# Predictions of a model fitted to DFT for possibly hypothetical materials (not simulated directly)

Q: What does ML-DFT-r2SCAN give for the (116) surface of V7Zr (#139)?
A: The electron work function is 3.96 eV.

Task: estimate the ML-DFT-r2SCAN result for the (10-12) surface of Co3Ga2Lu (#191).
Answer: electron work function 4.13 eV

Task: estimate the ML-DFT-r2SCAN result for the (001) surface of Sr3CuFe2Si3 (Cmcm).
Answer: electron work function 2.22 eV

Q: What does ML-DFT-r2SCAN give for the (310) surface of Ag4Al2La3Ni2Rh (#215)?
A: The electron work function is 3.23 eV.

Q: What does ML-DFT-r2SCAN give for the (100) surface of Mn2Si2Sm (#12)?
A: The electron work function is 3.03 eV.

Q: What does ML-DFT-PBEsol give for the (10-11) surface of AgPd5 (#191)?
A: The electron work function is 5.02 eV.

Task: estimate the ML-DFT-PBEsol result for the (010) surface of Re5Si3 (#74).
Answer: electron work function 4.82 eV

Task: estimate the ML-DFT-r2SCAN result for the (211) surface of BeCo2Os (#225).
Answer: electron work function 4.66 eV